Estimates from a network trained on simulations for possibly hypothetical materials

| formula | space group | system | method | remark | result |
|---|---|---|---|---|---|
| Cs₉Ge₂HBr₁₀Cl₂ | R3m | - | ML-r²SCAN+rVV10 | - | effective mass of a hole (m*h) 6.6 m₀ |
| SrWO₄ | I4₁/a | Cl_O | ML-r²SCAN with HSE06 band edges | further charges may be stable | (0/−) thermodynamic transition level above the valence band edge 5.30 eV |